Learned estimates of DFT results for real and hypothetical materials (not calculations)

With ML-r2SCAN+rVV10, we obtain for Tl(0001)/rutile-structured IrO2(110) (remark: this method failed a lab check) an interface separation energy of 1.92 J m-2.